# Approximate values from a learned model

## β-Ga1.75In0.25O3/β-Al0.75In0.5Ga0.75O3 heterojunction, (−201) orientation, at the in-plane lattice constant of β-AlIn0.25Ga0.75O3
an ML model of a dielectric-dependent hybrid + spin-orbit coupling results
remark: this method failed a lab check
electron barrier from the first layer into the second: 0.2 eV

## KTaO3/BaSn0.25Zr0.75O3 heterojunction, (001) orientation, at the in-plane lattice constant of PrScO3
an ML model of a dielectric-dependent hybrid + spin-orbit coupling results
remark: this method failed a lab check
electron barrier from the first layer into the second: 1.8 eV